ML estimates for known or invented materials (not first-principles results)

Within ML-DFT-r2SCAN, a (121)-oriented Ce3Zn4Ge4 surface [Immm] is found to have a γ_surf of 1.0 J/m^2. a (110)-oriented Y5GaAg5Rh surface [P4/mmm] was studied in ML-DFT-r2SCAN, where its work function equals 3.4 eV. Within ML-r²SCAN with HSE06's shift, amorphous Si31Te62Sb7 (remark: a learned potential made the glass; this method failed a lab check) is found to have a predicted Tauc gap of 1.1 eV. Within ML-r²SCAN+rVV10, a-Zr0.81Ti0.12In0.04Si0.03O1.16N0.55 (remark: a learned potential made the glass) is found to have a Young's modulus of 147 GPa.